Output of a DFT surrogate for real and hypothetical materials

[ML-r2SCAN meta-GGA] CoAl₂CrGe₂Te₈ (space group Cm): shear modulus = 21 GPa